Values estimated by a neural network for known or invented materials (not simulated directly).

When C26H22InOs8O12 [P-1] is calculated with ML-r²SCAN+rVV10, the m*_DOS,h is 10.0 m₀.

When Ag3YS3 [R-3] is calculated with ML-r²SCAN, the m*_DOS,h is 2.24 m₀.

We ran ML-r²SCAN on Li12Na2KRbGe4O16 [No. 87] and found that its m*_DOS,h is 6.4 m₀.

We ran ML-r²SCAN on ordered Hg0.5Cd0.5S [No. 31] and found that its m*_DOS,h is 1.19 m₀.

When MgBa2SeO6 [No. 225] is calculated with ML-r²SCAN, the m*_DOS,h is 7.6 m₀.

We ran ML-r²SCAN+rVV10 on YNaLi2Cl6 [No. 14] and found that its m*_DOS,h is 8.3 m₀.

When MoRb3F6 [No. 1] is calculated with ML-r²SCAN+U+rVV10, the m*_DOS,h is 24.3 m₀.

We ran ML-r²SCAN on Fr2NaBi [P63/mmc] and found that its m*_DOS,h is 4.5 m₀.

We ran ML-r²SCAN on SrZr4V6O24 [No. 6] and found that its m*_DOS,h is 9.9 m₀.

When Fe2SnP4Pb2O16 [P21] is calculated with ML-r²SCAN+U, the m*_DOS,h is 15.7 m₀.

We ran ML-r²SCAN on YAgGe2O6 [No. 15] and found that its m*_DOS,h is 9.6 m₀.

When Ca2N2At [No. 15] is calculated with ML-r²SCAN, the m*_DOS,h is 3.81 m₀.

When InHg2AgSe4 [No. 121] is calculated with ML-HSE06 + SOC, the m*_DOS,h is 0.71 m₀.

When Sn5CoZnO13 [No. 1] is calculated with ML-r²SCAN+U, the m*_DOS,h is 5.8 m₀.

We ran ML-r²SCAN on Sr2BaSi3Se9 [No. 173] and found that its m*_DOS,h is 2.91 m₀.

We ran ML-r²SCAN+rVV10 on C6H6N2O4S [No. 4] and found that its m*_DOS,h is 9.1 m₀.